Properties predicted by machine learning

Q: What does ML-r2SCAN+U give for triclinic ReMo₂WO₁₁ in P1?
A: The m_h* is 2.26 m₀.

Q: What does ML-r2SCAN+rVV10 give for tetragonal Cs₄K₃AgSn₂Te₈ in P4̄m2?
A: The m_h* is 1.44 m₀.